ML estimates for known or invented materials (not first-principles results)

Crystal & Functional & Remark & Result \\
\hline
AgSbO3/LaGaO3 heterostructure, pseudomorphic on BaTiO3(001) & an ML model of a dielectric-dependent hybrid + SOC & this method failed a lab check & VBM of AgSbO3 relative to LaGaO3 0.64 eV \\
SrTiO3/K0.5Ag0.5Ta0.5Nb0.5O3 heterostructure, pseudomorphic on PbSnO3(001) & an ML model of a dielectric-dependent hybrid + SOC & this method failed a lab check & VBM of SrTiO3 relative to K0.5Ag0.5Ta0.5Nb0.5O3 0.06 eV \\
LaSc0.25In0.75O3/YInO3 heterostructure, pseudomorphic on PbZr0.25Sn0.75O3(001) & an ML model of a dielectric-dependent hybrid + SOC & this method failed a lab check & VBM of LaSc0.25In0.75O3 relative to YInO3 0.01 eV \\
β-AlIn0.25Ga0.75O3/β-Al1.5Ga0.5O3 heterostructure, pseudomorphic on β-Al1.25In0.25Ga0.5O3(010) & an ML model of a dielectric-dependent hybrid + SOC & this method failed a lab check & VBM of β-AlIn0.25Ga0.75O3 relative to β-Al1.5Ga0.5O3 0.07 eV \\
β-Al1.25In0.25Ga0.5O3/β-Al1.25Ga0.75O3 heterostructure, pseudomorphic on β-Al0.25Ga1.75O3(−201) & an ML model of a dielectric-dependent hybrid + SOC & this method failed a lab check & VBM of β-Al1.25In0.25Ga0.5O3 relative to β-Al1.25Ga0.75O3 0.20 eV \\
β-Al0.5Ga1.5O3/β-Al1.25Ga0.75O3 heterostructure, pseudomorphic on β-Al1.5Ga0.5O3(−201) & an ML model of a dielectric-dependent hybrid + SOC & this method failed a lab check & VBM of β-Al0.5Ga1.5O3 relative to β-Al1.25Ga0.75O3 0.26 eV \\
CaHfO3/SrSnO3 heterostructure, pseudomorphic on La0.5Bi0.5ScO3(001) & an ML model of a dielectric-dependent hybrid + SOC & this method failed a lab check & VBM of CaHfO3 relative to SrSnO3 0.29 eV \\
PbSnO3/Na0.5Ag0.5SbO3 heterostructure, pseudomorphic on SrTiO3(001) & an ML model of a dielectric-dependent hybrid + SOC & this method failed a lab check & VBM of PbSnO3 relative to Na0.5Ag0.5SbO3 -0.01 eV \\
Sr0.5Pb0.5SnO3/KTa0.5Nb0.5O3 on Ba0.5Pb0.5HfO3(001) & an ML model of a dielectric-dependent hybrid + SOC & this method failed a lab check & VBM of Sr0.5Pb0.5SnO3 relative to KTa0.5Nb0.5O3 0.15 eV \\
PbZr0.25Ti0.75O3/KTa0.5Sb0.5O3 heterostructure, pseudomorphic on LaSc0.25In0.75O3(001) & an ML model of a dielectric-dependent hybrid + SOC & this method failed a lab check & VBM of PbZr0.25Ti0.75O3 relative to KTa0.5Sb0.5O3 1.13 eV \\
β-In0.25Ga1.75O3/β-Al1.25In0.25Ga0.5O3 on β-AlIn0.25Ga0.75O3(010) & an ML model of a dielectric-dependent hybrid + SOC & this method failed a lab check & VBM of β-In0.25Ga1.75O3 relative to β-Al1.25In0.25Ga0.5O3 0.12 eV \\
PbSn0.25Ti0.75O3/KTa0.5Nb0.5O3 heterostructure, pseudomorphic on NdGaO3(001) & an ML model of a dielectric-dependent hybrid + SOC & this method failed a lab check & VBM of PbSn0.25Ti0.75O3 relative to KTa0.5Nb0.5O3 1.19 eV \\